Estimated by a model fitted to DFT

Compound	Method	Interfacial work of separation [J m⁻²]
Fm-3m PbF2(111) on C2/c Nb2O5(111)	ML-estimated r2SCAN+rVV10	1.06